Compound; Space group; Theory; Estimated electronic band gap [eV]
LaSb9As; P4/nmm, no. 129; ML-r²SCAN+rVV10; 0.00
ZnInPTe; R3m; ML-r²SCAN+rVV10; 0.94